Machine-learning estimates, not calculations

| compound | system | functional | migration barrier [eV] |
|---|---|---|---|
| 3C-SiC | Mg hopping between interstitial positions, 2+ charge state | surrogate r2SCAN | 2.55 |
| α-quartz GeO2 | Mo hopping between interstitial positions, 3+ charge state | ML-predicted r2SCAN | 1.04 |
| C54 TiSi2 | vacancy-assisted diffusion of substitutional Al on Si sites | estimated r2SCAN | 1.06 |
| monoclinic HfO2 | Cr hopping between interstitial positions, neutral charge state | ML-estimated r2SCAN | 2.56 |
| GaN | H hopping between interstitial positions, 1- charge state | ML-r2SCAN | 1.57 |
| Si | vacancy-assisted diffusion of substitutional Ta on Si sites, 1- charge state | estimated r2SCAN | 2.17 |
| hexagonal La2O3 | Ta hopping between interstitial positions, 5+ charge state | estimated r2SCAN | 1.94 |
| tetragonal ZrO2 | Ti hopping between interstitial positions, 4+ charge state | ML-r2SCAN | 2.15 |
| orthorhombic Si2N2O | Ti hopping between interstitial positions, neutral charge state | ML-predicted r2SCAN | 0.7 |
| InP | Ru hopping between interstitial positions, 2+ charge state | ML-predicted r2SCAN | 1.38 |
| TiN | vacancy-assisted diffusion of substitutional In on N sites | ML-predicted r2SCAN | 3.71 |
| GaP | Hf hopping between interstitial positions, 2+ charge state | ML-predicted HSE06 | 1.67 |